Properties predicted by machine learning for materials that may not exist (not first-principles results)

PtGaAl in I4mm; ML-r²SCAN; dip position in the reflection spectrum 454 nm